Q: What does ML-r2SCAN give for Bi2HfO4Se in R3?
A: The average LTC at room temperature excluding isotope scattering, from r2SCAN Boltzmann transport calculations is 2.07 W/m·K.

Q: What does ML-HSEsol give for Au15LaS16Se8 in Cm?
A: The ΔHf is -0.18 eV per atom.

Q: What does ML-r2SCAN give for InNNb3 in P4/mmm?
A: The predicted band gap is 0.00 eV.

Q: What does ML-r2SCAN give for B6C3Ca2Th in R-3m?
A: The shear modulus is 118 GPa.

Task: estimate the ML-HSE06 with spin–orbit coupling result for AlSb/In0.4375Ga0.5625As on In0.8125Ga0.1875As(001) (remark: this method failed a lab check).
Answer: valence band step from In0.4375Ga0.5625As to AlSb 0.19 eV

Q: What does ML-r2SCAN give for a neutral Ba vacancy in Ba2HfTa in Pmmn (Ba-rich)?
A: The formation enthalpy is 1.25 eV.

Q: What does ML-r²SCAN+rVV10 give for melt-quenched amorphous B2O3-SiO2-BaO (30.7 mol% B2O3 and 15.7 mol% BaO, balance SiO2) (remark: a learned potential made the glass)?
A: The Young's modulus is 41.9 GPa.

Task: estimate the ML-r²SCAN+rVV10 result for As3SbTh3 in P-4 (T = 300 K).
Answer: lattice thermal conductivity κ_pure of isotopically pure material 4.4 W/m·K

Task: estimate the ML-HSE06 with spin–orbit coupling result for the junction between Ga0.0625In0.9375As and In0.3125Al0.6875As0.75Sb0.25, pseudomorphic on In0.625Al0.375As(001) (remark: this method failed a lab check).
Answer: conduction band step from In0.9375Ga0.0625As to In0.3125Al0.6875As0.75Sb0.25 0.99 eV

Task: estimate the ML-r²SCAN with HSE06's shift result for melt-quenched amorphous Si0.73La0.18Al0.09OxNy (N/(N+O) = 0.34) (remark: a learned potential made the glass; this method failed a lab check).
Answer: predicted Tauc band gap 5.08 eV

Task: estimate the ML-r²SCAN+rVV10 result for CsPaHgTe2Cl5 in Cm.
Answer: predicted band gap 0.66 eV

Task: estimate the ML-r²SCAN+rVV10 result for melt-quenched amorphous ZrO2-Y2O3 (25.8 mol% Y2O3, balance ZrO2) (remark: a learned potential made the glass).
Answer: formation energy -3.75 eV per atom